Learned estimates of DFT results for materials that may not exist (not first-principles results):

Task: estimate the ML-r2SCAN+rVV10 result for tetragonal Br2 Na2 Rb2 Te1 (space group I4/mmm, tetragonal).
Answer: hole mass 1.6 m_e